# Properties predicted by machine learning

When a (010)-oriented surface of As2B3P (Cc, No. 9) is calculated with ML-r²SCAN+rVV10, the IP is 5.41 eV.